Output of a DFT surrogate (not calculations).

With ML-r2SCAN+rVV10, we obtain for hexagonal HfB2(0001)/tetragonal MgF2(100) (remark: this method failed a lab check) a work of separation of 1.12 J/m².
Calculations on P-6m2 WC(10-10) on I-42d CuBSe2(110) with ML-r2SCAN+rVV10 (remark: this method failed a lab check) yield a work of separation of 1.37 J/m².
With ML-r2SCAN+rVV10, we obtain for orthorhombic Ge2ON2(110)/pyrochlore Ca2Ta2O7(110) (remark: this method failed a lab check) a work of separation of 1.35 J/m².
Calculations on α-W(110)/tetragonal SnO2(100) with ML-r2SCAN+rVV10 (remark: this method failed a lab check) yield a work of separation of 3.77 J/m².
Calculations on fcc Pd(111)/orthorhombic AlInN2(110) [wurtzite (10-10)] with ML-r2SCAN+rVV10 (remark: this method failed a lab check) yield a work of separation of 2.57 J/m².
Calculations on rhombohedral YI3(0001)/hexagonal LaGa2(0001) with ML-r2SCAN+rVV10 (remark: this method failed a lab check) yield a work of separation of 1.14 J/m².
Calculations on orthorhombic LiB3O5(100)/MAX-phase Ti2GaN(10-10) with ML-r2SCAN+rVV10 (remark: this method failed a lab check) yield a work of separation of 0.93 J/m².
With ML-r2SCAN+rVV10, we obtain for rutile RuO2(101)/monoclinic Ta2O5(110) (remark: this method failed a lab check) a work of separation of 1.16 J/m².
With ML-r2SCAN+rVV10, we obtain for fcc Cu(111)/cubic YN(100) (remark: this method failed a lab check) a work of separation of 1.59 J/m².
With ML-r2SCAN+rVV10, we obtain for hexagonal Ti2AlC(0001)/rhombohedral RbHoSe2(10-11) (remark: this method failed a lab check) a work of separation of 1.21 J/m².
Calculations on P63/mmc Mo2GaC(10-10) on R-3 ZnPdF6(01-12) with ML-r2SCAN+rVV10 (remark: this method failed a lab check) yield a work of separation of 2.01 J/m².
Calculations on trigonal La2O3(0001)/cubic GeTe(100), fit 2 with ML-r2SCAN+rVV10 (remark: this method failed a lab check) yield a work of separation of 0.57 J/m².
Calculations on R-3m Al4C3(0001) on P63/mmc Co(0001) with ML-r2SCAN+rVV10 (remark: this method failed a lab check) yield a work of separation of 2.09 J/m².
Calculations on hexagonal BN(0001)/monoclinic ScTaO4(010) with ML-r2SCAN+rVV10 (remark: this method failed a lab check) yield a work of separation of 0.41 J/m².
Calculations on tetragonal ZrSiS(001)/tetragonal HfO2(100) with ML-r2SCAN+rVV10 (remark: this method failed a lab check) yield a work of separation of 0.60 J/m².
Calculations on α-W(110)/KS(011) [Immm] with ML-r2SCAN+rVV10 (remark: this method failed a lab check) yield a work of separation of 2.05 J/m².
Calculations on tetragonal BaTiO3(110)/tetragonal K2PdCl4(001) with ML-r2SCAN+rVV10 (remark: this method failed a lab check) yield a work of separation of 0.38 J/m².
Calculations on orthorhombic Ru5Si3(010)/trigonal CaZn2As2(0001) with ML-r2SCAN+rVV10 (remark: this method failed a lab check) yield a work of separation of 2.12 J/m².
Calculations on cubic YB6(110)/rhombohedral GeTe(11-20) with ML-r2SCAN+rVV10 (remark: this method failed a lab check) yield a work of separation of 1.29 J/m².
Calculations on cubic SrS(100)/tetragonal SnO(001) with ML-r2SCAN+rVV10 (remark: this method failed a lab check) yield a work of separation of 0.30 J/m².
With ML-r2SCAN+rVV10, we obtain for cubic Li2S(111)/orthorhombic TiSi(210), fit 2 (remark: this method failed a lab check) a work of separation of 0.59 J/m².
With ML-r2SCAN+rVV10, we obtain for cubic NaF(100)/spinel ZnRh2O4(100) (remark: this method failed a lab check) a work of separation of 0.75 J/m².
Calculations on cubic YPt3(111)/tetragonal GeO2(110), fit 2 with ML-r2SCAN+rVV10 (remark: this method failed a lab check) yield a work of separation of 1.62 J/m².
Calculations on orthorhombic PdSe2(001)/cubic NaCl(100) with ML-r2SCAN+rVV10 (remark: this method failed a lab check) yield a work of separation of 0.27 J/m².
With ML-r2SCAN+rVV10, we obtain for hexagonal ZnS(0001)A [4H polytype]/antifluorite Rh2P(111) (remark: this method failed a lab check) a work of separation of 1.54 J/m².
With ML-r2SCAN+rVV10, we obtain for R-3 CaSnO3(0001) on Cmc21 Mg2PN3(100) (remark: this method failed a lab check) a work of separation of 1.29 J/m².
Calculations on hexagonal NbN(10-10)/A15 Nb3Au(100) with ML-r2SCAN+rVV10 (remark: this method failed a lab check) yield a work of separation of 3.49 J/m².
With ML-r2SCAN+rVV10, we obtain for hexagonal V2AlC(10-10)/marcasite-type NiSb2(101) (remark: this method failed a lab check) a work of separation of 1.55 J/m².
Calculations on I4/mmm Gd2BiO2(101) on P63/mmc MoS2(0001) with ML-r2SCAN+rVV10 (remark: this method failed a lab check) yield a work of separation of 0.68 J/m².
Calculations on hexagonal Re(0001)/hexagonal MnTe(10-12) with ML-r2SCAN+rVV10 (remark: this method failed a lab check) yield a work of separation of 2.16 J/m².
With ML-r2SCAN+rVV10, we obtain for P-3m1 Mg3Sb2(0001) on I-42d CuAlS2(110) (remark: this method failed a lab check) a work of separation of 0.80 J/m².
Calculations on D022 NbGa3(001)/tetragonal CuAlS2(101) with ML-r2SCAN+rVV10 (remark: this method failed a lab check) yield a work of separation of 1.28 J/m².